Surrogate-model predictions

{"formula": "HfSiO4", "sg": "I41/amd", "case": "As migration by the interstitial mechanism, zircon-type, charge +5", "xc": "estimated r2SCAN meta-GGA", "migration barrier [eV]": 1.47}
{"formula": "indium monophosphide", "case": "migration of the Te_P–v_P pair, +2 charge state", "xc": "estimated r2SCAN meta-GGA", "migration barrier [eV]": 2.49}
{"formula": "2H-tungsten(IV) selenide", "case": "(Mg_W + Mg_W) complex", "xc": "ML-estimated HSE06 hybrid DFT", "remark": "shallow levels aren't counted", "(0/-) CTL below the CBM [eV]": 0.86}
{"formula": "alpha-quartz GeO2", "sg": "P3121", "case": "Si on Ge's site next to interstitial K", "xc": "ML-predicted HSE06 hybrid DFT", "complex binding energy for n-type limit, EF = Ec (positive if bound) [eV]": 0.4}
{"formula": "bixbyite In2O3", "sg": "Ia-3", "case": "B on In's site next to Ca on In's site", "xc": "estimated HSE06 hybrid DFT", "complex binding energy for B_In^{+} + Ca_In^{0} ⇌ (B_In-Ca_In)^{+} (positive if bound) [eV]": 0.86}
{"formula": "cuprite red copper oxide", "sg": "#224", "case": "Hf_i diffusion, +4 charge state", "xc": "ML-predicted r2SCAN meta-GGA", "migration barrier [eV]": 1.01}
{"formula": "4H-carborundum", "case": "(F_i + Al_Si) complex", "xc": "ML-HSE06 hybrid DFT", "complex binding energy for Al_Si^{-} + F_i^{-} ⇌ (Al_Si-F_i)^{2-} (positive if bound) [eV]": -0.27}
{"formula": "aluminium nitride", "case": "(v_Al + Mn_Al) complex", "xc": "ML-HSE06 hybrid DFT", "remark": "shallow levels aren't counted", "(-/2-) CTL above the VBM [eV]": 2.49}
{"formula": "HfO2", "sg": "Pca21", "case": "F on O's site next to Mo on Hf's site", "xc": "ML-predicted HSE06 hybrid DFT", "remark": "shallow levels aren't counted", "(2+/+) CTL above the VBM [eV]": 3.03}
{"formula": "ordered Hf0.5Zr0.5O2", "sg": "#7", "case": "(v_O + Hf_Zr) complex, an ordered alloy", "xc": "ML-predicted HSE06 hybrid DFT", "remark": "shallow levels aren't counted", "(2+/+) CTL above the VBM [eV]": 3.73}
{"formula": "elemental silicon", "case": "(N_Si + Ag_Si) complex", "xc": "surrogate HSE06 hybrid DFT", "complex binding energy for neutral defects (positive if bound) [eV]": 1.88}
{"formula": "theta-aluminum(III) oxide", "case": "(N_O + As_O) complex", "xc": "ML-predicted HSE06 hybrid DFT", "remark": "shallow levels aren't counted", "(2+/+) CTL above the VBM [eV]": 2.02}
{"formula": "hexagonal boron nitride", "case": "(Ca_B + Al_B) complex", "xc": "surrogate HSE06 hybrid DFT", "complex binding energy for Al_B^{0} + Ca_B^{-} ⇌ (Al_B-Ca_B)^{-} (positive if bound) [eV]": 0.3}
{"formula": "alpha-SnO", "sg": "P4/nmm", "case": "C on O's site next to Mo on Sn's site", "xc": "ML-predicted HSE06 hybrid DFT", "complex binding energy for n-type limit, EF = Ec (positive if bound) [eV]": 0.5}
{"formula": "cubic Sc2O3", "sg": "Ia-3", "case": "Mg on Sc's site next to interstitial Li", "xc": "ML-estimated HSE06 hybrid DFT", "complex binding energy for neutral defects (positive if bound) [eV]": 5.38}
{"formula": "InGaZnO4", "sg": "P2/m", "case": "As on Zn's site next to P on In's site, an ordered alloy", "xc": "ML-predicted HSE06 hybrid DFT", "remark": "shallow levels aren't counted", "(5+/4+) CTL above the VBM [eV]": 1.21}
{"formula": "beta-gallium sesquioxide", "sg": "#12", "case": "(C_i + v_O) complex", "xc": "ML-HSE06 hybrid DFT", "complex binding energy for v_O^{0} + C_i^{0} ⇌ (v_O-C_i)^{0} (positive if bound) [eV]": 1.09}
{"formula": "rhombohedral lanthanum aluminium oxide", "case": "(H_i + Sn_La) complex", "xc": "surrogate HSE06 hybrid DFT", "complex binding energy for Sn_La^{+} + H_i^{+} ⇌ (Sn_La-H_i)^{2+} (positive if bound) [eV]": 0.43}
{"formula": "monoclinic zirconium(IV) oxide", "sg": "#14", "case": "(P_O + La_Zr) complex", "xc": "ML-HSE06 hybrid DFT", "complex binding energy for EF = Ev + Eg/2 (positive if bound) [eV]": 0.65}
{"formula": "cubic diamond (carbon)", "case": "(Li_i + Mg_C) complex", "xc": "ML-predicted HSE06 hybrid DFT", "complex binding energy for n-type limit, EF = Ec (positive if bound) [eV]": 3.29}
{"formula": "cubic yttrium sesquioxide", "sg": "#206", "case": "(Zn_Y + Sb_Y) complex", "xc": "ML-HSE06 hybrid DFT", "complex binding energy for Sb_Y^{2+} + Zn_Y^{0} ⇌ (Sb_Y-Zn_Y)^{2+} (positive if bound) [eV]": 0.58}
{"formula": "A-lanthanum sesquioxide", "case": "(Cl_O + Ba_La) complex", "xc": "ML-HSE06 hybrid DFT", "remark": "shallow levels aren't counted", "(-/2-) CTL above the VBM [eV]": 5.19}
{"formula": "α-calcium difluoride", "case": "(Ta_Ca + Al_Ca) complex", "xc": "ML-predicted HSE06 hybrid DFT", "remark": "shallow levels aren't counted", "(-/2-) CTL above the VBM [eV]": 8.76}
{"formula": "low quartz (silicon(IV) oxide)", "case": "(Cu_i + I_O) complex", "xc": "estimated HSE06 hybrid DFT", "remark": "shallow levels aren't counted", "(2+/0) CTL above the VBM [eV]": 4.27}